Machine-learning estimates, not calculations

crystal  functional  remark  result
trigonal SiO<sub>2</sub> (10-11)/orthorhombic TlI (010) interface  ML-predicted r2SCAN+rVV10  -  work of separation (WoS) 0.83 J/m^2
Pnma FeB(210) on Fm-3m ScSb(100)  ML-predicted r2SCAN+rVV10  -  work of separation (WoS) 1.97 J/m^2
tetragonal TiAl<sub>3</sub> (101)/trigonal AlPO<sub>4</sub> (10-10) interface  ML-predicted r2SCAN+rVV10  this method failed a lab check: work of separation  work of separation (WoS) 1.09 J/m^2
orthorhombic YSi (010)/cubic HoTe (100) interface  ML-predicted r2SCAN+rVV10  -  work of separation (WoS) 1.18 J/m^2
cubic TaC (100)/half-Heusler TaRuSb (110) interface  ML-predicted r2SCAN+rVV10  this method failed a lab check: work of separation  work of separation (WoS) 2.23 J/m^2
AlB2-type YSi<sub>2</sub> (11-20)/rhombohedral RbSmSe<sub>2</sub> (10-14) interface  ML-predicted r2SCAN+rVV10  this method failed a lab check: work of separation  work of separation (WoS) 0.53 J/m^2
tetragonal MoO<sub>2</sub> (001)/fcc Co (110) interface  ML-predicted r2SCAN+rVV10  -  work of separation (WoS) 2.06 J/m^2
P63/mmc Ti2GaN(0001) on P6222 TaGe2(0001)  ML-predicted r2SCAN+rVV10  -  work of separation (WoS) 5.46 J/m^2
TaP(001) [I41md] grown on Ag2BaSnSe4(001) [I222]  ML-predicted r2SCAN+rVV10  this method failed a lab check: work of separation  work of separation (WoS) 2.71 J/m^2
bcc K (111)/cubic BaF<sub>2</sub> (111) interface  ML-predicted r2SCAN+rVV10  this method failed a lab check: work of separation  work of separation (WoS) 0.27 J/m^2
cubic InSb (100)/cubic ScN (100) interface  ML-predicted r2SCAN+rVV10  -  work of separation (WoS) 0.79 J/m^2
tetragonal Mo<sub>5</sub>Si<sub>3</sub> (101)/TiSi<sub>2</sub> (010) [Fddd] interface  ML-predicted r2SCAN+rVV10  -  work of separation (WoS) 3.86 J/m^2
cubic LiCl (100)/rhombohedral Bi<sub>2</sub>GeTe<sub>4</sub> (0001) interface  ML-predicted r2SCAN+rVV10  -  work of separation (WoS) 0.22 J/m^2
R-3m NiBr2(0001) on Cmc21 Ag2GeS3(100)  ML-predicted r2SCAN+rVV10  -  work of separation (WoS) 0.26 J/m^2
enargite Cu<sub>3</sub>AsS<sub>4</sub> (010)/tetragonal ZrO<sub>2</sub> (101) interface  ML-predicted r2SCAN+rVV10  -  work of separation (WoS) 0.78 J/m^2
tetragonal Ba<sub>2</sub>Nb<sub>5</sub>O<sub>9</sub> (001)/cubic LaP (100) interface  ML-predicted r2SCAN+rVV10  this method failed a lab check: work of separation  work of separation (WoS) 2.08 J/m^2
cubic HfC (100)/ZrSi2-type HfGe<sub>2</sub> (010) interface  ML-predicted r2SCAN+rVV10  -  work of separation (WoS) 2.31 J/m^2
Zr (0001)/CaF<sub>2</sub> (110) interface  ML-predicted r2SCAN+rVV10  this method failed a lab check: a work of adhesion's change between two substrates  interfacial cleavage energy 1.05 J/m^2
cubic MgAg (110)/cubic SiC<sub>2</sub>N<sub>4</sub> (100) interface  ML-predicted r2SCAN+rVV10  this method failed a lab check: work of separation  work of separation (WoS) 1.02 J/m^2
La (111)/TiC (001) interface  ML-predicted r2SCAN+rVV10  this method has passed no lab check, and failed one on pairs that react  interfacial cleavage energy 2.32 J/m^2
Cu2ZnGeS4(001) [I-42m] grown on LaN(100) [Fm-3m]  ML-predicted r2SCAN+rVV10  -  work of separation (WoS) 1.42 J/m^2
tetragonal ThOSe (001)/tetragonal La<sub>2</sub>O<sub>2</sub>Te (102) interface  ML-predicted r2SCAN+rVV10  -  work of separation (WoS) 0.55 J/m^2
hexagonal Zn (10-10)/cubic NbC (100) interface  ML-predicted r2SCAN+rVV10  -  work of separation (WoS) 1.48 J/m^2
CsCl-type TbZn (111)/tetragonal V<sub>8</sub>N (100) interface  ML-predicted r2SCAN+rVV10  -  work of separation (WoS) 3.56 J/m^2